# Approximate values from a learned model for materials that may not exist (not simulated directly)

According to ML-DFT-r2SCAN, V₁₉Pt₃Zn₈ in Cm, #8 has a shear modulus μ of 73 GPa.